At the ML-PBEsol+U level, CaLa2RhSe6 [P21/c] shows a vibrational frequency with the highest IR intensity of 193 cm-1.
According to ML-r2SCAN+U and HSE06, Fr2KCrF6 [Fm-3m, cubic] has a vibrational frequency with the highest IR intensity of 500 cm-1.
At the ML-r2SCAN+U and HSE06 level, Li2UO2(BO3) [R-3] shows a vibrational frequency with the highest IR intensity of 1220 cm-1.
At the ML-r2SCAN+rVV10 and r2SCAN level, Si2TeSe6 [P31m, trigonal] shows a vibrational frequency with the highest IR intensity of 306 cm-1.
According to ML-r2SCAN and HSE06, Gd2Ge4O11 [P1, triclinic] has a vibrational frequency with the highest IR intensity of 699 cm-1.
At the ML-DFT-r2SCAN level, BiZn2AlO6 [R3, rhombohedral] shows a vibrational frequency with the highest IR intensity of 451 cm-1.
At the ML-PBEsol+U level, Sr2Ni3O5 [Cmmm, orthorhombic] shows a vibrational frequency with the highest IR intensity of 412 cm-1.
At the ML-r2SCAN+rVV10 and r2SCAN level, BaGa2KSe6 [P1, triclinic] shows a vibrational frequency with the highest IR intensity of 231 cm-1.
At the ML-DFT-r2SCAN level, Sr2Hf5MoN10 [I-43m, cubic] shows a vibrational frequency with the highest IR intensity of 458 cm-1.
At the ML-r2SCAN+U and HSE06 level, RaCo(SeO3)2 [Pnma, orthorhombic] shows a vibrational frequency with the highest IR intensity of 702 cm-1.
At the ML-DFT-r2SCAN level, RaCaSiO4 [Pnma, orthorhombic] shows a vibrational frequency with the highest IR intensity of 896 cm-1.
According to ML-r2SCAN+U and HSE06, ZnCu3PdPt3F24 [P-1, triclinic] has a vibrational frequency with the highest IR intensity of 567 cm-1.
At the ML-r2SCAN+rVV10 and r2SCAN level, tricalcium diarsenide [P-3m1, trigonal] shows a vibrational frequency with the highest IR intensity of 204 cm-1.
According to ML-r2SCAN+rVV10 and r2SCAN, LuTeBr [Pmmn] has a vibrational frequency with the highest IR intensity of 125 cm-1.
According to ML-DFT-r2SCAN, Cu2PbSiS4 [I-42m, tetragonal] has a vibrational frequency with the highest IR intensity of 493 cm-1.
According to ML-PBEsol+U, Rh2Fe4O9 [Pbam] has a vibrational frequency with the highest IR intensity of 532 cm-1.
At the ML-r2SCAN+U and HSE06 level, ZnBaSi2O6 [C2/c] shows a vibrational frequency with the highest IR intensity of 914 cm-1.
At the ML-r2SCAN+U and HSE06 level, NiHf(AsO4)2 [R3, rhombohedral] shows a vibrational frequency with the highest IR intensity of 785 cm-1.
According to ML-r2SCAN+U and HSE06, Be3Mn4Sn3O12Se [P-43n] has a vibrational frequency with the highest IR intensity of 705 cm-1.
According to ML-DFT-r2SCAN, Be2CrCd6GeO13 [Pmn21, orthorhombic] has a vibrational frequency with the highest IR intensity of 806 cm-1.
At the ML-DFT-r2SCAN level, Pr2VTe4NO12 [P21, monoclinic] shows a vibrational frequency with the highest IR intensity of 832 cm-1.
According to ML-r2SCAN+U and HSE06, CaMn(BS3)2 [R-3, rhombohedral] has a vibrational frequency with the highest IR intensity of 841 cm-1.
At the ML-DFT-r2SCAN level, Pb(SO3)2 [P21/c, monoclinic] shows a vibrational frequency with the highest IR intensity of 1013 cm-1.
According to ML-r2SCAN+U and HSE06, Ba3FeWO7 [P1, triclinic] has a vibrational frequency with the highest IR intensity of 347 cm-1.
At the ML-DFT-r2SCAN level, Ca2GaSbO6 [R3, rhombohedral] shows a vibrational frequency with the highest IR intensity of 427 cm-1.
According to ML-r2SCAN+rVV10 and r2SCAN, RbAs2 [Pc] has a vibrational frequency with the highest IR intensity of 162 cm-1.
According to ML-DFT-r2SCAN, Y3AsO3 [C2/m, monoclinic] has a vibrational frequency with the highest IR intensity of 371 cm-1.
According to ML-DFT-r2SCAN, LiSi2N3 [Cmc21, orthorhombic] has a vibrational frequency with the highest IR intensity of 859 cm-1.
At the ML-PBEsol+U level, Hf7TeO16 [Pc, monoclinic] shows a vibrational frequency with the highest IR intensity of 331 cm-1.
According to ML-DFT-r2SCAN, K2TeH2SeO8 [P1] has a vibrational frequency with the highest IR intensity of 2626 cm-1.
At the ML-DFT-r2SCAN level, Ca3PbSe4 [P2/c, monoclinic] shows a vibrational frequency with the highest IR intensity of 149 cm-1.
At the ML-DFT-r2SCAN level, ScMnTaO6 [P42nm, tetragonal] shows a vibrational frequency with the highest IR intensity of 407 cm-1.